Predictions of a model fitted to DFT for possibly hypothetical materials

We ran ML-r²SCAN with HSE06 band edges on a C interstitial defect (C_i) in Ag3Sn2Ge3P6 (I-43m, cubic) (in the growth that favours it most) (remark: further charges may be stable) and found that its formation energy (E_F = E_g/2) is 3.56 eV.

When S on the Se site (S_Se) in Mg4SSe3 (Pmm2, orthorhombic) (in the growth that favours it most) is calculated with ML-r²SCAN+rVV10 with HSE06 band edges (remark: further charges may be stable), the formation energy (E_F = E_g/2) is 0.04 eV.

We ran ML-r²SCAN+rVV10 with HSE06 band edges on Te-site H (H_Te) in AgMg2GaTe4 (I-42m, tetragonal) (in the growth that favours it most) (remark: further charges may be stable) and found that its formation energy (E_F = E_g/2) is 2.17 eV.

When S-site P (P_S) in Ba5Ga5Te8Au15S12 (C2/c, monoclinic) is calculated with an ML model of the study of a defect (r²SCAN+rVV10, against HSE06's band edges, with one trapped carrier's self-interaction removed) (remark: further charges may be stable), the defect formation energy E_f (E_F at midgap, most favorable chemical potentials) is 1.20 eV.

When Se-site F (F_Se) in In3AsSe3 (Cm, monoclinic) (in the growth that favours it most) is calculated with ML-r²SCAN+rVV10 with HSE06 band edges (remark: further charges may be stable), the formation energy (E_F = E_g/2) is 0.49 eV.

When Al on the Ga site (Al_Ga) in GaAl2As3 (Cc, monoclinic) (in the growth that favours it most) is calculated with ML-r²SCAN with HSE06 band edges (remark: further charges may be stable), the formation energy (E_F = E_g/2) is -0.01 eV.

When Ti-site Au (Au_Ti) in TiGe2O6 (C2/c, monoclinic) (in the growth that favours it most) is calculated with ML-r²SCAN with HSE06 band edges (remark: further charges may be stable), the formation energy (E_F = E_g/2) is 3.08 eV.

When a H interstitial defect (H_i) in BGa2BiTe4 (P3m1, trigonal) is calculated with an ML model of the study of a defect (r²SCAN, against HSE06's band edges) (remark: further charges may be stable), the defect formation energy E_f (E_F at midgap, most favorable chemical potentials) is 1.22 eV.

We ran ML-r²SCAN+rVV10 with HSE06 band edges on a Se vacancy (V_Se) in Tl6Sb2Se3S3 (R3m, rhombohedral) (in the growth that favours it most) (remark: further charges may be stable) and found that its formation energy (E_F = E_g/2) is 1.03 eV.

When Cs-site Ba (Ba_Cs) in Cs2PbGe (I4_1cd, tetragonal) (in the growth that favours it most) is calculated with ML-r²SCAN with HSE06 band edges (remark: further charges may be stable), the formation energy (E_F = E_g/2) is 0.43 eV.

We ran ML-r²SCAN with HSE06 band edges on Ti on Zn's site in Zn2TiO4 (Pnma) (in the growth that favours it most) (remark: further charges may be stable) and found that its formation energy (E_F = E_g/2) is -0.45 eV.

We ran ML-r²SCAN with HSE06 band edges on Ga on the Zn site (Ga_Zn) in RaZnGaF7 (P2_1/c, monoclinic) (in the growth that favours it most) (remark: further charges may be stable) and found that its formation energy (E_F = E_g/2) is -1.10 eV.